Surrogate-model predictions

{"compound": "Li(111) (Im-3m)/NaO(10-10) (P-62m) junction", "method": "ML-predicted r2SCAN+rVV10", "remark": "this method failed a lab check: work of separation", "separation work [J m-2]": 1.24}
{"compound": "NbB(010)/Ni(001) interface", "method": "ML-predicted r2SCAN+rVV10", "remark": "this method has passed no lab check, and failed one on pairs that react", "ideal work of separation (W_sep) [J m-2]": 4.74}
{"compound": "Si2N2O(010) (Cmc2_1)/AlAsO4(0001) (P3_121) junction", "method": "ML-predicted r2SCAN+rVV10", "separation work [J m-2]": 2.24}
{"compound": "Ga4GeO8(001) (C2/m)/InSe(0001) (R3m) junction", "method": "ML-predicted r2SCAN+rVV10", "separation work [J m-2]": 0.29}
{"compound": "Pm-3m YbIn(111) on F-43m ZnS(110)", "method": "ML-predicted r2SCAN+rVV10", "remark": "this method failed a lab check: work of separation", "separation work [J m-2]": 1.16}
{"compound": "polar orthorhombic hafnia-structured HfO2(100)/Ru(0001) interface", "method": "ML-predicted r2SCAN+rVV10", "remark": "this method failed a lab check: a work of adhesion's change between two substrates", "ideal work of separation (W_sep) [J m-2]": 1.55}
{"compound": "I4/mmm SrGa4(101) on R-3m RbHoS2(11-20)", "method": "ML-predicted r2SCAN+rVV10", "remark": "this method failed a lab check: work of separation", "separation work [J m-2]": 1.02}
{"compound": "GdVO4(100) (I4_1/amd)/CdTe(110) (F-43m) junction", "method": "ML-predicted r2SCAN+rVV10", "separation work [J m-2]": 0.56}